Task: estimate the ML-r2SCAN+U result for monoclinic Sr2MnTi2O8 in No. 12.
Answer: magnetisation μ_0M 0.01 T